Al2ZrO5 (Cmcm), (010) surface
functional: ML-r²SCAN
ionization potential: 7.7 eV